Surrogate-model predictions

| formula | space group | case | method | result |
|---|---|---|---|---|
| monoclinic HfO2 | P21/c, no. 14 | defect pair of Li incorporated on the Hf sublattice and a H interstitial | ML-DFT-HSE06 | association energy (isolated defects minus complex) for E_F at the CBM -0.28 eV |
| 4H-SiC | - | defect pair of F incorporated on the Si sublattice and a C vacancy defect | estimated DFT-HSE06 | association energy (isolated defects minus complex) for neutral defects 3.78 eV |
| θ-Al2O3 | C2/m | N on O's site next to S on O's site | ML-DFT-HSE06 | association energy (isolated defects minus complex) for N_O (q = -1) + S_O (q = 0) -> (N_O-S_O) (q = -1) 0.05 eV |
| hexagonal GaN | - | defect pair of Hf incorporated on the Ga sublattice and Sc incorporated on the Ga sublattice | estimated DFT-HSE06 | association energy (isolated defects minus complex) for neutral defects 0.1 eV |
| 2H-AlN | - | defect pair of Si incorporated on the Al sublattice and a K interstitial | surrogate DFT-HSE06 | association energy (isolated defects minus complex) for Si_Al (q = +1) + K_i (q = -1) -> (Si_Al-K_i) (q = 0) 1.45 eV |